ML estimates for known or invented materials (not calculations):

We ran ML-r²SCAN on Si0.63Sr0.28Sc0.09O1.675 glass (remark: a learned potential made the glass) and found that its estimated energy gap including band tails is 4.4 eV. When Ta0.47Hf0.35Nb0.18O2.325 glass is calculated with ML-r2SCAN with HSE06's shift (remark: a learned potential made the glass; this method failed a lab check), the estimated band gap energy by the Tauc method is 4.5 eV.